Machine-learning estimates, not calculations

Compound; Symmetry; System; Theory; Migration barrier [eV]
gallium phosphide; F-43m; silicon hopping between interstitial positions, zinc-blende, charge state +4; ML-predicted HSE06; 2.04
CaF2; Fm-3m; Cr migration by the interstitial mechanism, fluorite-type, charge +3; estimated r2SCAN; 2.46